Learned estimates of DFT results for materials that may not exist (not simulated directly).

ML-DFT (r2SCAN) gives Fe5Al2Si [#139] a plasma frequency of 3.15 eV.

ML-DFT (r2SCAN) predicts that VFe6Sn [#123] has a plasma frequency of 4.06 eV.

ML-r²SCAN, from the Fermi surface predicts that Ni13Ga3Sn6 [#152] has a mean plasma frequency of 2.60 eV.

ML-DFT (r2SCAN) predicts that La2Ni5B4 [#69] has a plasma frequency of 3.01 eV.

ML-DFT (r2SCAN) gives Sb2Ni3Al9 [#15] a plasma frequency of 3.26 eV.

ML-DFT (r2SCAN) gives Ta5RhIr4 [#123] a plasma frequency of 7.03 eV.

ML-DFT (r2SCAN) gives Ti6Pd5Pt [#65] a plasma frequency of 4.64 eV.

ML-DFT (r2SCAN) predicts that Lu10Zn2In9Ni4Ir [P63mc] has a plasma frequency of 2.34 eV.